Machine-learning estimates, not calculations

Zn(0001) on V2O5(001) (shcherbinaite structure)
functional: surrogate r2SCAN+rVV10
remark: this method failed a lab check: a work of adhesion's change between two substrates
work of separation (WoS): 0.66 J m⁻²

tetragonal TaMoN(001)/tetragonal Sr2ZnN2(001) interface
functional: surrogate r2SCAN+rVV10
remark: this method failed a lab check: work of separation
work of interfacial separation: 1.04 J m⁻²

P4/nmm InBi(102) on Fm-3m VH2(110)
functional: surrogate r2SCAN+rVV10
work of interfacial separation: 1.06 J m⁻²

P6/mmm ZrB2(10-11) on P63/mmc Hf(0001)
functional: surrogate r2SCAN+rVV10
work of interfacial separation: 4.33 J m⁻²

Ti(0001) on top of rutile-structured SiO2(100)
functional: surrogate r2SCAN+rVV10
remark: this method failed a lab check: a work of adhesion's change between two substrates
work of separation (WoS): 2.23 J m⁻²

tetragonal TiH2(101)/α-Pa(110) interface
functional: surrogate r2SCAN+rVV10
work of interfacial separation: 2.4 J m⁻²

orthorhombic Co2Si(100)/fcc Al(111) interface
functional: surrogate r2SCAN+rVV10
work of interfacial separation: 4.46 J m⁻²

rhombohedral YOF(0001)/rhombohedral Al4C3(0001) interface
functional: surrogate r2SCAN+rVV10
work of interfacial separation: 0.49 J m⁻²

Fd-3m MgRh2O4(100) on Pnma SrZrO3(010)
functional: surrogate r2SCAN+rVV10
work of interfacial separation: 2.36 J m⁻²

trigonal SrZn2P2(0001)/cubic BeS(111)B interface
functional: surrogate r2SCAN+rVV10
work of interfacial separation: 1.21 J m⁻²

bcc Li(110)/tetragonal CsN3(101) interface
functional: surrogate r2SCAN+rVV10
remark: this method failed a lab check: work of separation
work of interfacial separation: 0.51 J m⁻²

tetragonal Ca4Sb2O(001)/orthorhombic CaBr2(010) interface
functional: surrogate r2SCAN+rVV10
work of interfacial separation: 0.23 J m⁻²

hexagonal Cr2AlC(0001)/rutile RuO2(100) interface
functional: surrogate r2SCAN+rVV10
work of interfacial separation: 4.4 J m⁻²

hexagonal CrSb(10-10)/cubic ScPt3(100) interface
functional: surrogate r2SCAN+rVV10
work of interfacial separation: 2.82 J m⁻²

Fd-3m YRh2(111) on R-3m MgB9N(0001)
functional: surrogate r2SCAN+rVV10
remark: this method failed a lab check: work of separation
work of interfacial separation: 4.38 J m⁻²

hexagonal LaZn5(0001)/CsCl-type TmTl(110) interface
functional: surrogate r2SCAN+rVV10
work of interfacial separation: 2.24 J m⁻²

Fm-3m NaCl(110) on I-42d CuAlSe2(110)
functional: surrogate r2SCAN+rVV10
work of interfacial separation: 0.69 J m⁻²

B2 YAg(110)/orthorhombic Cu2SnTe3(010) interface
functional: surrogate r2SCAN+rVV10
work of interfacial separation: 1.68 J m⁻²

Fd-3m Gd2Sn2O7(110) on F-43m GaP(110)
functional: surrogate r2SCAN+rVV10
work of interfacial separation: 0.94 J m⁻²

cubic V3Si(100)/cubic SiC2N4(100) interface
functional: surrogate r2SCAN+rVV10
remark: this method failed a lab check: work of separation
work of interfacial separation: 2.34 J m⁻²

monoclinic MoO2(100)/cubic ScPt3(111) interface
functional: surrogate r2SCAN+rVV10
work of interfacial separation: 2.46 J m⁻²

Pt3Sn(111) on Pd2Si(11−21) (Fe2P structure)
functional: surrogate r2SCAN+rVV10
remark: this method has passed no lab check, and failed one on pairs that react
work of separation (WoS): 3.02 J m⁻²

cubic FeCo(110)/hexagonal Cr2AlC(0001) interface
functional: surrogate r2SCAN+rVV10
work of interfacial separation: 5.64 J m⁻²

cubic Nb3Sn(100)/cubic LaRh2(100) interface
functional: surrogate r2SCAN+rVV10
work of interfacial separation: 4.3 J m⁻²